Sn₂Te₅ in C2/m, H interstitial
functional: an ML model of the study of a defect (r2SCAN+rVV10, against HSE06's band edges)
remark: further charges may be stable
defect formation energy for a midgap Fermi level, minimized over the allowed atomic chemical potentials: 1.35 eV

CuPO3 in P212121, O vacancy, in the growth that favours it most
functional: ML-r2SCAN with HSE06 band edges
remark: further charges may be stable
defect formation energy at mid-gap: 1.37 eV

Ga₂Ca₅As₆ in Pbam, Te incorporated on the As sublattice, optimal growth conditions for forming the defect
functional: ML-r2SCAN with HSE06 band edges
remark: further charges may be stable
defect formation energy at mid-gap: 0.99 eV

Dy2Se2S in Immm, interstitial H
functional: an ML model of the study of a defect (r2SCAN+rVV10, against HSE06's band edges)
remark: further charges may be stable
defect formation energy for a midgap Fermi level, minimized over the allowed atomic chemical potentials: 1.20 eV